Surrogate-model predictions

| compound | system | method | result |
|---|---|---|---|
| monoclinic hafnium dioxide | nearest-neighbor V_Hf–Fe_i pair | ML-estimated hybrid DFT (HSE06) | pair binding energy (energy released on pairing) for V_Hf[0] + Fe_i[+3] ⇌ (V_Hf–Fe_i)[+3] 2.56 eV |
| zinc-blende gallium monoarsenide | nearest-neighbor Nb_Ga–Nb_Ga pair | ML-estimated hybrid DFT (HSE06) | pair binding energy (energy released on pairing) for Nb_Ga[0] + Nb_Ga[0] ⇌ (Nb_Ga–Nb_Ga)[0] 0.34 eV |
| alpha-aluminium oxide | nearest-neighbor Cu_Al–Sc_Al pair | ML-hybrid DFT (HSE06) | pair binding energy (energy released on pairing) for neutral defects 0.35 eV |
| 4H-carborundum | arsenic-on-carbon substitution paired with a vanadium-on-carbon substitution | ML-estimated hybrid DFT (HSE06) | pair binding energy (energy released on pairing) for neutral defects 0.96 eV |